# A fitted model's guesses (not first-principles results)

formula & space group & method & resistivity times mean free path along worst axis [×10⁻¹⁶ Ω m²] \\
\hline
InSnRuRh₉ & P4₂/mmc & ML-r2SCAN & 15.9 \\
Hf₂Zr₃Mn & R-3m & ML-r2SCAN & 23.0 \\
Mg₁₈Mn₃₉Fe₅Rh₃ & Cmmm & ML-r2SCAN & 62 \\
AlGa12Sn2Hg & Cmmm & ML-r2SCAN & 13.4 \\
HfSc2Mo & Immm & ML-r2SCAN & 20.6 \\
Mo₄PdAu & Pmma & ML-r2SCAN & 22.6 \\
In₃Nb₂P₂ & Pbcm & ML-r2SCAN & 64 \\
Li₄Ag₄In & I4/mmm & ML-r2SCAN & 13.3 \\
FeNb4W3 & Pmna & ML-r2SCAN & 15.9 \\
V₃Fe₂Au & Cmmm & ML-r2SCAN & 16.3 \\
Ti₁₈Zn₂Ga₈N₅ & Amm2 & ML-r2SCAN & 52 \\
ScMg₈Pt₆ & R-3 & ML-r2SCAN & 19.8 \\
Sc₆TiS₂Se₃ & C2/m & ML-r2SCAN & 46.5 \\
DyFe₄CoB₂Ir₉ & Ibam & ML-r2SCAN & 32.3 \\
La₂Rh₃ & Fdd2 & ML-r2SCAN & 44.1 \\
Ca2Rh & C2/m & ML-r2SCAN & 35.9 \\